compound  theory  remark  valence band offset of the first layer with respect to the second layer [eV]
In0.375Al0.625Sb/AlSb on Al0.5625Ga0.4375Sb(001)  ML-HSE06 + SOC  this method failed a lab check  0.29
Al₀.₇₅In₀.₂₅P/Sn₀.₀₃₁₂₅Si₀.₉₆₈₇₅ heterojunction (substrate: In₀.₂₅Al₀.₇₅As(110))  ML-HSE06 + SOC  this method failed a lab check  -0.74
In0.25Al0.125Ga0.625N/Al0.875Ga0.125N on GaN(0001)  ML-HSE06 + SOC  this method failed a lab check  0.67
AlAs0.125Sb0.875/Zn0.5625Cd0.4375Te on InAs(001)  ML-HSE06 + SOC  this method failed a lab check  0.21
cadmium sulfide/Hg₀.₆₈₇₅Cd₀.₃₁₂₅S₀.₀₆₂₅Te₀.₉₃₇₅ heterojunction (substrate: InSb(110))  ML-HSE06 + SOC  this method failed a lab check  -1.03
GaAs0.5P0.5/Al0.0625Ga0.9375As0.375P0.625 on GaAs(001)  ML-HSE06 + SOC  this method failed a lab check  0.06
Si0.84375Ge0.15625/Si0.5Ge0.375Sn0.125 on Si0.25Ge0.75(001)  ML-HSE06 + SOC  this method failed a lab check  -0.35
Zn₀.₈₇₅Mg₀.₁₂₅O/Ga₀.₇₅Al₀.₂₅N heterojunction (substrate: ZnO(101̄0))  ML-HSE06 + SOC  this method failed a lab check  0.05
Hg₀.₂₅Mg₀.₇₅S₀.₃₇₅Se₀.₃₁₂₅Te₀.₃₁₂₅/zinc telluride heterojunction (substrate: GaSb(001))  ML-HSE06 + SOC  this method failed a lab check  -0.81
Sn₀.₀₉₃₇₅Si₀.₉₀₆₂₅/Ge₀.₀₉₃₇₅Si₀.₉₀₆₂₅ heterojunction (substrate: Ge(110))  ML-HSE06 + SOC  this method failed a lab check  0.07
In₀.₁₂₅Al₀.₈₇₅As₀.₃₇₅P₀.₆₂₅/In₀.₅₆₂₅Al₀.₁₈₇₅Ga₀.₂₅As heterojunction (substrate: GaAs(001))  ML-HSE06 + SOC  this method failed a lab check  -0.79
germanium/ZnSe₀.₈₇₅S₀.₁₂₅ heterojunction (substrate: Ge(110))  ML-HSE06 + SOC  this method failed a lab check  1.60
In₀.₉₃₇₅Al₀.₀₆₂₅As₀.₈₇₅Sb₀.₁₂₅/Hg₀.₁₂₅Mg₀.₈₇₅S₀.₆₂₅Te₀.₃₇₅ heterojunction (substrate: GaP₀.₂₅Sb₀.₇₅(110))  ML-HSE06 + SOC  this method failed a lab check  1.16
germanium/ZnS₀.₅Se₀.₄₃₇₅Te₀.₀₆₂₅ heterojunction (substrate: Ge(001))  ML-HSE06 + SOC  this method failed a lab check  1.45
AlSb₀.₉₃₇₅As₀.₀₆₂₅/In₀.₅Ga₀.₅As₀.₂₅Sb₀.₇₅ heterojunction (substrate: InAs(110))  ML-HSE06 + SOC  this method failed a lab check  -0.45
In₀.₂₅Al₀.₁₈₇₅Ga₀.₅₆₂₅As/GaSb₀.₂₅As₀.₇₅ heterojunction (substrate: In₀.₀₆₂₅Ga₀.₉₃₇₅As(001))  ML-HSE06 + SOC  this method failed a lab check  -0.39
In0.0625Ga0.9375N/Al0.6875Ga0.3125N on ZnO(0001)  ML-HSE06 + SOC  this method failed a lab check  0.34
In0.3125Ga0.6875P/Cd0.625Mg0.375Se on GaAs(001)  ML-HSE06 + SOC  this method failed a lab check  0.53
In0.3125Ga0.6875As/GaAs0.875P0.125 on In0.25Ga0.75As(001)  ML-HSE06 + SOC  this method failed a lab check  -0.01
silicon/Zn₀.₃₇₅Mg₀.₆₂₅S₀.₈₇₅Se₀.₁₂₅ heterojunction (substrate: Si(001))  ML-HSE06 + SOC  this method failed a lab check  1.68
In₀.₁₂₅Al₀.₄₃₇₅Ga₀.₄₃₇₅N/In₀.₂₅Al₀.₆₂₅Ga₀.₁₂₅N heterojunction (substrate: AlN(101̄0))  ML-HSE06 + SOC  this method failed a lab check  -0.03
In0.375Al0.4375Ga0.1875As0.4375Sb0.5625/AlSb on AlSb(001)  ML-HSE06 + SOC  this method failed a lab check  0.09
Al₀.₈₇₅Ga₀.₁₂₅As₀.₉₃₇₅P₀.₀₆₂₅/Ga₀.₅Al₀.₅As heterojunction (substrate: Al₀.₆₂₅Ga₀.₃₇₅P(001))  ML-HSE06 + SOC  this method failed a lab check  -0.27
In0.875Al0.125As/In0.5625Al0.1875Ga0.25As on InP(001)  ML-HSE06 + SOC  this method failed a lab check  0.14
Al0.75Ga0.25As0.6875Sb0.3125/Al0.3125Ga0.6875As on GaAs(110)  ML-HSE06 + SOC  this method failed a lab check  0.34
Si0.5Ge0.40625Sn0.09375/Si on Si0.75Ge0.25(001)  ML-HSE06 + SOC  this method failed a lab check  0.63
GaSb₀.₃₁₂₅As₀.₆₈₇₅/Zn₀.₅₆₂₅Mg₀.₄₃₇₅S₀.₄₃₇₅Te₀.₅₆₂₅ heterojunction (substrate: Hg₀.₂₅Mg₀.₇₅Se(001))  ML-HSE06 + SOC  this method failed a lab check  1.05
AlSb₀.₈₇₅As₀.₁₂₅/In₀.₇₅Ga₀.₂₅As₀.₁₂₅P₀.₈₇₅ heterojunction (substrate: In₀.₇₅Al₀.₂₅As(110))  ML-HSE06 + SOC  this method failed a lab check  0.53
Zn0.4375Cd0.5625Se/In0.25Al0.75As0.375Sb0.625 on AlSb(001)  ML-HSE06 + SOC  this method failed a lab check  -0.89
indium arsenide/In₀.₈₇₅Al₀.₁₂₅As₀.₃₇₅P₀.₆₂₅ heterojunction (substrate: GaSb(001))  ML-HSE06 + SOC  this method failed a lab check  0.14
In0.25Al0.1875Ga0.5625As/Hg0.1875Mg0.8125S0.6875Se0.3125 on GaAs(001)  ML-HSE06 + SOC  this method failed a lab check  1.63
Al0.1875Ga0.8125Sb/AlAs0.1875Sb0.8125 on GaSb(001)  ML-HSE06 + SOC  this method failed a lab check  0.45